Rough figures, taken from calculations and perturbed at random

At the approximate HSE06 level, a vanadium-for-Si substitution paired with a C vacancy in 4H-SiC shows a pairing energy for (vanadium_Si-V_C)⁻² from vanadium_Si⁻¹ + V_C⁻¹ (positive if bound) of 3.12 eV.

According to approximate HSE06, Ti in place of one Hf atom next to Zr in place of one Hf atom in HfO2 (Pca21) has a ε(+1/0) referenced to the valence band edge of 0.28 eV.